Estimates, from a fitted model

For each compound: ML-estimated bandgap [eV]; ML-estimated formation enthalpy [eV per atom]
Be0.97Zn0.03H2O2: 6.90 -1.83
K3 Li1 Te4 Ti1: 1.77 -1.09
C0.31Te0.69O: 2.92 -0.86
Cu2Ce0.2In0.8O2S [No. 9]: 1.20 -1.13
SnSe0.98I0.02: 0.91 -0.44
Rb0.15Cs0.85PbI3: 1.86 -1.06
Eu1 Ge1 Mo2 O8: 2.05 -2.36
LaSrTeO: 1.96 -2.63
K1 S4 Si1 Tb1 [No. 11]: 3.54 -1.65
CsPbBr0.54Cl2.46: 2.84 -1.62
Ag2 Eu1 Si1 Te4: 1.35 -0.61
KEuHfS4: 1.50 -1.90
Al4 As3 In3 Sb4: 1.18 -0.32
Al1 Mn2 Sb1 Te5 [No. 36]: 0.73 -0.43
NaTb2NbO6: 3.97 -3.31
Cu1 K1 Sm2 Te4: 1.07 -1.33
BaSe0.95O0.05: 3.34 -2.33
Sb0.2InP0.8: 0.91 -0.29
Cu5Sn2O1.4Te5.6: 0.37 -0.32
Ag1 Hf3 K3 Te8: 0.88 -1.01
Cs2 Ge3 Hg1 Te8 [No. 19]: 1.08 -0.42
Ba0.1Fe0.9Si2: 0.35 -0.31
NiSn(BO3)2: 4.18 -2.19
As1 Cd1 O3: 3.62 -1.46
Ce1 Cu1 Hg1 S3 [No. 62]: 1.60 -1.19
Be1 S4 Sn1 Zn1: 2.79 -0.86
B2 Hf1 O10 Zn5: 3.68 -2.41
CsCeZnS3 [Cmcm]: 2.68 -1.82
CuIn0.83Al0.17S2: 1.66 -0.68
Br1 I5 Rb2 Sn1: 1.41 -1.08
Co0.96Ag0.04TiO3 [No. 148]: 2.23 -2.50
Sn0.7Mn0.3O2 [No. 136]: 2.46 -1.91